However they are worded, all statements below give machine-learned estimates of the named method's results, not calculations or measurements. Some random noise has been added.

According to estimated r2SCAN, the interface segregation energy (lowest-energy interface site minus semiconductor bulk site) for Zr at an interstitial site placed at the In-on-Si (110) interface (remark: an idealized interface) equals -2.3 eV.
In estimated HSE06, the complex binding energy (> 0 is attractive) for neutral defects associated with interstitial Cr next to interstitial O in rutile SnO2 (P42/mnm) is 2.51 eV.
Turning to a layer of Ir (111) on a substrate of YF3 (111) with Cl at a coverage of 0.44 ML sandwiched between them (remark: not checked against measurements), the estimated r2SCAN interfacial work of separation amounts to 0.07 J m⁻².
With the estimated r2SCAN+rVV10 functional, the work of separation (relaxed separated slabs minus the joined interface, per unit area, with the impurity on its preferred side) for MgF2 (110) covered first with S at a dose of 5.1e14 cm^-2 and then with In (101) (remark: this method failed a lab check: a work of adhesion's change between two substrates) works out to about 0.7 J m⁻².
Next is the Au_{Ti}–Mn_{Ti} center in anatase TiO2, where estimated HSE06 puts the binding energy (positive if they attract) (between neutral defects) at 0.7 eV.
